amorphous Co48Si45Ta7 oxide was studied in ML-r²SCAN (remark: a learned potential made the glass), where its DC dielectric constant equals 7.6.

amorphous Zr54Ti38La8 oxide was studied in ML-r²SCAN (remark: a learned potential made the glass), where its DC dielectric constant equals 25.7.

amorphous (TiO2)0.675(La2O3)0.325 was studied in ML-r²SCAN (remark: a learned potential made the glass), where its DC dielectric constant equals 24.9.

amorphous Si0.37Al0.35Y0.28O1.007N0.452 was studied in ML-r²SCAN (remark: a learned potential made the glass), where its DC dielectric constant equals 11.1.

Within ML-r²SCAN, amorphous Si49H45N6 at 2.156 g/cm³ (remark: a learned potential made the glass) is found to have a DC dielectric constant of 11.0.

Within ML-r²SCAN, amorphous (HfO2)0.763(ZrO2)0.134(SiO2)0.072(Lu2O3)0.031 (remark: a learned potential made the glass) is found to have a DC dielectric constant of 18.2.

Within ML-r²SCAN, amorphous (HfO2)0.603(Nb2O5)0.282(ZrO2)0.115 (remark: a learned potential made the glass) is found to have a DC dielectric constant of 20.6.

amorphous (PbO)0.55(TiO2)0.45 was studied in ML-r²SCAN (remark: a learned potential made the glass), where its DC dielectric constant equals 24.6.

amorphous Na50Si36Zr14 oxide was studied in ML-r²SCAN (remark: a learned potential made the glass), where its DC dielectric constant equals 8.0.

amorphous (In2O3)0.515(SiO2)0.333(SnO2)0.152 was studied in ML-r²SCAN (remark: a learned potential made the glass), where its DC dielectric constant equals 13.2.

amorphous Zr5As43Se52 was studied in ML-r²SCAN (remark: a learned potential made the glass), where its DC dielectric constant equals 12.3.

amorphous (TeO2)0.686(La2O3)0.109(TiO2)0.171(Ta2O5)0.034 was studied in ML-r²SCAN (remark: a learned potential made the glass), where its DC dielectric constant equals 20.7.

amorphous Si54Al30C16 oxynitride with 45% N was studied in ML-r²SCAN (remark: a learned potential made the glass), where its DC dielectric constant equals 7.34.

amorphous (GeO2)0.88(Bi2O3)0.047(SiO2)0.073 was studied in ML-r²SCAN (remark: a learned potential made the glass), where its DC dielectric constant equals 6.39.

amorphous Si0.67B0.33O1.223N0.408 was studied in ML-r²SCAN (remark: a learned potential made the glass), where its DC dielectric constant equals 4.43.

amorphous Hf0.64La0.21In0.07Si0.08O0.835N0.683 was studied in ML-r²SCAN (remark: a learned potential made the glass), where its DC dielectric constant equals 22.9.

Within ML-r²SCAN, amorphous Ga38In37Sn25 oxide (remark: a learned potential made the glass) is found to have a DC dielectric constant of 14.3.

Within ML-r²SCAN, amorphous Zn38Ge35W19Ga8 oxide (remark: a learned potential made the glass) is found to have a DC dielectric constant of 10.1.

amorphous (Sc2O3)0.353(HfO2)0.529(La2O3)0.118 was studied in ML-r²SCAN (remark: a learned potential made the glass), where its DC dielectric constant equals 21.1.

amorphous (In2O3)0.726(SnO2)0.23(Al2O3)0.044 was studied in ML-r²SCAN (remark: a learned potential made the glass), where its DC dielectric constant equals 15.7.

amorphous Nb63Fe17H20 (ρ = 2.053 g/cm³) was studied in ML-r²SCAN (remark: a learned potential made the glass), where its DC dielectric constant equals 17.1.

Within ML-r²SCAN, amorphous (B2O3)0.869(SiO2)0.131 (remark: a learned potential made the glass) is found to have a DC dielectric constant of 3.64.

amorphous B65P35 oxynitride with 50% N was studied in ML-r²SCAN (remark: a learned potential made the glass), where its DC dielectric constant equals 5.16.

Within ML-r²SCAN, amorphous Hf35Zn32Sn21In12 oxide (remark: a learned potential made the glass) is found to have a DC dielectric constant of 16.5.

Within ML-r²SCAN, amorphous Ge16Te21S63 (remark: a learned potential made the glass) is found to have a DC dielectric constant of 9.5.

amorphous Al49N47H4 (ρ = 2.383 g/cm³) was studied in ML-r²SCAN (remark: a learned potential made the glass), where its DC dielectric constant equals 8.0.

amorphous Ga24Ge20Se56 was studied in ML-r²SCAN (remark: a learned potential made the glass), where its DC dielectric constant equals 14.4.

amorphous As49Ge13Sc38 was studied in ML-r²SCAN (remark: a learned potential made the glass), where its DC dielectric constant equals 19.0.

Within ML-r²SCAN, amorphous (SiO2)0.742(Ga2O3)0.164(B2O3)0.05(Al2O3)0.044 (remark: a learned potential made the glass) is found to have a DC dielectric constant of 5.19.

amorphous ZrTaSrOx (Zr:Ta:Sr = 73:14:13) was studied in ML-r²SCAN (remark: a learned potential made the glass), where its DC dielectric constant equals 21.5.

amorphous Ga48Zr40W12 oxide was studied in ML-r²SCAN (remark: a learned potential made the glass), where its DC dielectric constant equals 15.6.

amorphous Mg57Sr43 oxide was studied in ML-r²SCAN (remark: a learned potential made the glass), where its DC dielectric constant equals 12.1.